{"compound": "crystalline NbScN2 on amorphous HfSiO4", "method": "ML-r²SCAN", "remark": "a learned potential made the glass; this method failed a lab check", "effective work function [eV]": 3.82}
{"compound": "FrH2Cl3", "space_group": "C2/c", "method": "ML-r²SCAN+rVV10", "Tr(κ_L)/3 of the isotopically pure material at room temperature (BTE, r2SCAN functional) [W/mK]": 0.59}